These calculated values have been blurred a little, so none is exact

4H-SiC, P_C-O_i pair by approximate HSE06 (remark: P_C–O_i(+1) is lower with its parts further apart) => transition level above valence band (+1/-1) 2 eV
θ-Al2O3, Mg at an Al site by approximate HSE06 => 0/-1 level, VBM-referenced 0.66 eV
monoclinic HfO2, La atom occupying a Hf site by approximate HSE06 (remark: the host may rearrange around La_Hf(+1); the host may rearrange around La_Hf(+2)) => +2/+1 level relative to the VBM 0.11 eV
2H-AlN, gallium replacing an aluminum atom paired with a missing nitrogen atom by approximate HSE06 (remark: at or just beyond a band edge in HSE06) => transition level above valence band (-2/-3) 5.77 eV
zinc-blende InP (F-43m), S_P-Si_In complex by approximate HSE06 (remark: at or just beyond a band edge in HSE06) => transition level above valence band (+1/0) 1.57 eV
Hf0.5Zr0.5O2 in hafnia's polar orthorhombic form, with Hf and Zr in alternate (001) planes, C_O-Mg_Hf pair by approximate HSE06 => transition level above valence band (-1/-2) 3.94 eV
α-quartz SiO2, Mg on the Si sublattice as a nearest neighbour of the F_i defect by approximate HSE06 (remark: Mg_Si–F_i(-1) can rearrange into a lower defect; Mg_Si–F_i can rearrange into a lower defect) => ε(-1/-2) − E_V 3.15 eV
bixbyite In2O3 (Ia-3), C_O substitution by approximate HSE06 (remark: the host may rearrange around C_O(+4)) => transition level above valence band (+4/+2) 2.22 eV
alpha-GaN, Mn_Ga-F_i pair by approximate HSE06 (remark: Mn_Ga–F_i can rearrange into a lower defect) => transition level above valence band (+2/+1) 0.65 eV
orthorhombic Si2N2O, vacancy of O next to a vacancy of O by approximate HSE06 => thermodynamic +2/0 level above the valence band 1.3 eV
monoclinic ZrO2, C_O-Sc_Zr pair by approximate HSE06 => transition level above valence band (+1/-3) 2.96 eV